Surrogate-model predictions

{"compound": "hexagonal La2O3", "system": "complex of As replacing an O atom and Fe substituting for La", "method": "ML-HSE06", "binding energy of the pair in charge state -1 [eV]": 1.41}
{"compound": "α-quartz SiO2", "system": "extra, interstitial C atom beside Ga in place of one Si atom", "method": "estimated HSE06", "defect-pair binding energy for Ga_Si(-1) + C_i(+1) → Ga_Si–C_i(0) [eV]": 1.67}
{"compound": "monoclinic Ga2O3", "system": "one Mn atom in place of a host Ga atom immediately neighbouring Na substituting for Ga", "method": "surrogate HSE06", "association energy for Mn_Ga(+1) + Na_Ga(-1) → Mn_Ga–Na_Ga(0) [eV]": 1.19}
{"compound": "bixbyite Y2O3", "system": "substitutional Mn on the Y site as a nearest neighbour of one P atom in place of a host Y atom", "method": "estimated HSE06", "binding energy (positive if they attract) (Mn_Y(-1) + P_Y(+2) → Mn_Y–P_Y(+1)) [eV]": 1.01}
{"compound": "4H-SiC", "space_group": "P63mc", "system": "Be on C's site next to vanadium (V, which isn't a vacancy) on Si's site", "method": "ML-HSE06", "binding energy ((Be_C–vanadium_Si)²⁻ formed from Be_C²⁻ + vanadium_Si⁰, isolated defects minus complex) [eV]": 0.62}
{"compound": "zinc-blende AlAs", "system": "F atom occupying an As site paired with I replacing an As atom", "method": "ML-estimated HSE06", "pair binding energy at total charge +2 [eV]": 0.78}
{"compound": "HfZrO4", "space_group": "Pc", "system": "Ga on Zr's site next to interstitial Be, an ordered alloy", "method": "ML-estimated HSE06", "binding energy for Ga_Zr(-1) + Be_i(+2) → Ga_Zr–Be_i(+1) [eV]": 1.06}
{"compound": "C", "space_group": "Fd-3m", "system": "Sn_C-Be_i complex", "method": "ML-estimated HSE06", "binding energy for Sn_C(0) + Be_i(0) → Sn_C–Be_i(0) [eV]": 0.38}
{"compound": "zinc-blende GaAs", "space_group": "F-43m", "system": "Mg at a site normally held by Ga with the F-on-As substitution as its nearest neighbour", "method": "ML-estimated HSE06", "binding energy (positive if they attract) (F_As(0) + Mg_Ga(-1) → F_As–Mg_Ga(-1)) [eV]": 1.15}
{"compound": "bulk 2H-MoS2", "system": "first-neighbour pair formed by interstitial Li and the As-on-Mo substitution", "method": "estimated HSE06", "binding energy in the neutral charge state [eV]": 1.79}
{"compound": "rhombohedral perovskite LaAlO3", "system": "Mo on Al's site next to Sr on La's site", "method": "ML-predicted HSE06", "binding energy (positive if they attract) (Mo_Al(+3) + Sr_La(-1) → Mo_Al–Sr_La(+2)) [eV]": 0.49}
{"compound": "h-BN", "space_group": "P63/mmc", "system": "nearest-neighbour configuration of a single P atom replacing N and the Sn-on-B substitution", "method": "surrogate HSE06", "neutral complex dissociation energy [eV]": 1.01}
{"compound": "wurtzite ZnO", "space_group": "P63mc", "system": "C on the Zn site next to a Cl atom at an interstitial site", "method": "ML-estimated HSE06", "binding energy (attraction positive) for C_Zn(0) + Cl_i(+1) → C_Zn–Cl_i(+1) [eV]": 1.62}
{"compound": "zinc-blende GaP", "space_group": "F-43m", "system": "K_Ga-V_P complex", "method": "ML-HSE06", "binding energy of the complex formed via K_Ga(-2) + v_P(-1) → K_Ga–v_P(-3) [eV]": 0.9}
{"compound": "CuAu-I ordered InGaAs2", "space_group": "P-4m2", "system": "nitrogen on the arsenic site next to zinc replacing a gallium atom, an ordered alloy", "method": "ML-predicted HSE06", "complex binding energy, N_As(0) + Zn_Ga(-1) → N_As–Zn_Ga(-1) [eV]": 0.21}
{"compound": "zinc-blende SiGe", "system": "interstitial K next to interstitial O, an ordered alloy", "method": "estimated HSE06", "neutral-state association energy [eV]": 0.35}